{"formula": "ZnxCd1−xSe (x = 0.5)/InAs, strained to InAs0.75P0.25 (001)", "xc": "ML-HSE06 with spin–orbit coupling", "remark": "this method failed a lab check", "Ev(first layer) - Ev(second layer) [eV]": -0.73}
{"formula": "Si0.09375Ge0.8125Sn0.09375/Si0.5Ge0.375Sn0.125, strained to GaAs (001)", "xc": "ML-HSE06 with spin–orbit coupling", "remark": "this method failed a lab check", "Ev(first layer) - Ev(second layer) [eV]": 0.33}
{"formula": "Ge/In0.0625Al0.3125Ga0.625P, strained to InP (001)", "xc": "ML-HSE06 with spin–orbit coupling", "remark": "this method failed a lab check", "Ev(first layer) - Ev(second layer) [eV]": 0.89}
{"formula": "GaAs/In0.5625Ga0.4375As0.875Sb0.125 on In0.125Al0.875Sb(001)", "xc": "ML-HSE06 with spin–orbit coupling", "remark": "this method failed a lab check", "Ev(first layer) - Ev(second layer) [eV]": 0.11}
{"formula": "In0.5625Al0.125Ga0.3125As/InxAl1−xP (x = 0.9375), strained to InP (001)", "xc": "ML-HSE06 with spin–orbit coupling", "remark": "this method failed a lab check", "Ev(first layer) - Ev(second layer) [eV]": 0.40}
{"formula": "AlAs/Al0.25Ga0.75As on In0.125Ga0.875As(001)", "xc": "ML-HSE06 with spin–orbit coupling", "remark": "this method failed a lab check", "Ev(first layer) - Ev(second layer) [eV]": -0.45}
{"formula": "ZnSe0.625Te0.375/In0.625Al0.375As on InP(001)", "xc": "ML-HSE06 with spin–orbit coupling", "remark": "this method failed a lab check", "Ev(first layer) - Ev(second layer) [eV]": -0.24}
{"formula": "Hg0.0625Mg0.9375S/Cd0.125Mg0.875S on GaAs(001)", "xc": "ML-HSE06 with spin–orbit coupling", "remark": "this method failed a lab check", "Ev(first layer) - Ev(second layer) [eV]": 0.08}
{"formula": "AlxGa1−xN (x = 0.625)/In0.0625Al0.1875Ga0.75N, strained to ZnO (0001)", "xc": "ML-HSE06 with spin–orbit coupling", "remark": "this method failed a lab check", "Ev(first layer) - Ev(second layer) [eV]": -0.21}
{"formula": "Al0.4375Ga0.5625Sb/In0.6875Ga0.3125Sb on InAs0.5625Sb0.4375(001)", "xc": "ML-HSE06 with spin–orbit coupling", "remark": "this method failed a lab check", "Ev(first layer) - Ev(second layer) [eV]": -0.19}
{"formula": "AlAs/InSb, strained to Al0.5Ga0.5P (110)", "xc": "ML-HSE06 with spin–orbit coupling", "remark": "this method failed a lab check", "Ev(first layer) - Ev(second layer) [eV]": -1.98}
{"formula": "InxGa1−xP (x = 0.75)/AlAs1−xSbx (x = 0.625), strained to InP (001)", "xc": "ML-HSE06 with spin–orbit coupling", "remark": "this method failed a lab check", "Ev(first layer) - Ev(second layer) [eV]": -0.50}